Estimated by a model fitted to DFT

Compound & System & Functional & Result \\
\hline
alpha-quartz SiO2 & lithium atom at an interstitial site beside niobium on the silicon site & ML-HSE06 & binding energy for E_F pinned at mid-gap -0.41 eV \\
monoclinic ZrO2 & complex of a Se_O substitution and an extra, interstitial cobalt atom & ML-HSE06 & binding energy for Se_O(+4) + Co_i(+3) → Se_O–Co_i(+7) -1.62 eV \\